hexagonal NiSb(0001)/cubic Ir(111) was studied in ML-r2SCAN+rVV10 (remark: this method failed a lab check), where its interface separation energy equals 4.06 J m-2.